Estimated by a model fitted to DFT

* HfZrO4 [Pc], N_O-V_Zr complex, an ordered alloy: surrogate HSE06 binding energy (positive if they attract) (N_O(-1) + v_Zr(-4) → N_O–v_Zr(-5)) -0.67 eV
* germanium, nearest-neighbor pair of a lithium atom at an interstitial site and arsenic at a germanium site: estimated HSE06 defect-pair binding energy for As_Ge(+1) + Li_i(+1) + 2 e⁻ → As_Ge–Li_i(0) 0.05 eV
* monoclinic ZrO2, Se substituting for O and a vacancy left by a missing Zr atom side by side: estimated HSE06 fixed-charge binding energy for Se_O(0) + v_Zr(0) → Se_O–v_Zr(0) 4.41 eV
* GeO2, Nb on Ge moving with a neighbouring V_Ge carrying total charge -3, rutile: ML-r2SCAN hopping barrier for long-range diffusion 3.26 eV
* beta-Ga2O3 [C2/m], substitutional S on the O site in the first coordination shell of one Sr atom in place of a host Ga atom: ML-estimated HSE06 binding energy (positive if they attract) (Fermi level at mid-gap) 0.02 eV
* 4H-SiC [P63mc], Cl at a C site beside an As_C substitution: surrogate HSE06 defect-pair binding energy for As_C(+1) + Cl_C(-1) → As_C–Cl_C(0) 0.26 eV
* wurtzite AlN [P63mc], Se_N substitutional defect with substitutional Ti on the Al site as its nearest neighbour: ML-estimated HSE06 binding energy (positive if they attract) (Se_N(0) + Ti_Al(-1) → Se_N–Ti_Al(-1)) 1.13 eV
* bixbyite In2O3, mobile interstitial H, q = -1: ML-estimated HSE06 rate-limiting migration barrier 1.42 eV
* silicon, In at a Si site next to a Cl interstitial: estimated HSE06 reaction energy gain for In_Si(-1) + Cl_i(+1) → In_Si–Cl_i(0) 0.73 eV
* B4 ZnO, first-neighbour pair formed by La substituting for Zn and a vacancy on the O sublattice: ML-HSE06 binding energy (positive if they attract) (La_Zn(+1) + v_O(+2) → La_Zn–v_O(+3)) -0.74 eV
* α-Al2O3 [R-3c], one Ca atom in place of a host Al atom adjacent to the Zn_Al substitutional defect: ML-predicted HSE06 binding energy for all-neutral constituents 0.58 eV
* rhombohedral LaAlO3, Sc on the Al sublattice as a nearest neighbour of the Ba-on-Al substitution: ML-predicted HSE06 (remark: shallow levels aren't counted) thermodynamic +2/+1 level above the valence band 0.25 eV
* rutile TiO2, Sc_Ti-V_O pair: estimated HSE06 binding energy at E_F = mid-gap 0.03 eV
* quartz (SiO2) [P3221], magnesium at a silicon site paired with an oxygen interstitial: surrogate HSE06 (remark: shallow levels aren't counted) transition level for -1/-2 relative to the VBM 4.4 eV
* monoclinic HfO2, Ta_Hf-Ti_Hf pair: surrogate HSE06 (remark: shallow levels aren't counted) 0/-1 thermodynamic level below the CBM 0.91 eV
* diamond (C), F on C's site next to P on C's site: ML-predicted HSE06 (remark: shallow levels aren't counted) distance of the 0/-1 level below the conduction band 2.4 eV
* ZnSe [F-43m], Zr_Zn–V_Zn pair, q = 0, zinc-blende: surrogate HSE06 rate-limiting migration barrier 1.66 eV
* wurtzite GaN, Zr_Ga-N_i pair: ML-predicted HSE06 binding energy of the pair in charge state +2 -0.47 eV
* zircon, ZrSiO4, complex of Sr at a Si site and a C atom at an interstitial site: ML-predicted HSE06 (remark: shallow levels aren't counted) thermodynamic +2/0 level above the valence band 3.31 eV
* SrTiO3 [I4/mcm], F migration by the interstitial mechanism, tetragonal, charge -1: ML-predicted r2SCAN kinetic barrier to long-range diffusion 1.02 eV
* cubic GaAs, complex of an extra Ni atom between lattice sites and a single B atom replacing Ga at nearest-neighbour separation: ML-estimated HSE06 binding energy (positive if they attract) (B_Ga(0) + Ni_i(0) → B_Ga–Ni_i(0)) 0.17 eV
* zinc-blende CdTe, Ag in place of one Cd atom paired with Na replacing a Cd atom: ML-HSE06 binding energy (positive if they attract) (Fermi level at the valence band's top) 0.17 eV
* CaF2 [Fm-3m], complex of C at a F site and an Y_Ca substitution: surrogate HSE06 pair binding energy at total charge +6 -1.95 eV
* cubic Sc2O3 [Ia-3], 1NN complex of an extra Ni atom between lattice sites with Nb at a site normally held by Sc: surrogate HSE06 pair binding energy for a Fermi level at mid-gap -0.24 eV